{"formula": "ScHfCoZn", "sg": "F-43m", "xc": "ML-r2SCAN meta-GGA", "daylight through a 10 nm film [%]": 30}
{"formula": "Nb2MgCu", "sg": "P4/mmm", "xc": "ML-r2SCAN meta-GGA", "daylight through a 10 nm film [%]": 23}
{"formula": "ZrRh4Al2Ge", "sg": "P4/mmm", "xc": "ML-r2SCAN meta-GGA", "daylight through a 10 nm film [%]": 25}
{"formula": "Al3Cu16Pd4Au2", "sg": "Cmcm", "xc": "ML-r2SCAN meta-GGA", "daylight through a 10 nm film [%]": 31}